# Values estimated by a neural network for possibly hypothetical materials

tetragonal Rh2PtSn2 (space group P4/nmm, no. 129)
functional: ML-DFT (r2SCAN)
plasma energy ħω_p: 4.2 eV

tetragonal BaSrZr2O6 (space group P4/mmm, no. 123), neutral barium vacancy (VBa), barium-rich environment
functional: ML-DFT (r2SCAN)
defect formation energy: 9.5 eV

Dy3AlHf (space group Pm-3m)
functional: ML-DFT (r2SCAN)
plasma energy ħω_p: 3.0 eV

amorphous SiO2/HfO2 gate stack with 10.9×10¹⁴ cations/cm² in its 50% Gd–50% La oxide dipole layer
functional: ML-DFT (r2SCAN)
remark: a learned potential made the glass; this method failed a lab check; the HfO2 is largely crystalline
threshold voltage shift: -0.56 V